Surrogate-model predictions for materials that may not exist (not calculations).

ML-r2SCAN+rVV10 run on Ra4CdO5 (R-3m) finished: compression modulus = 77 GPa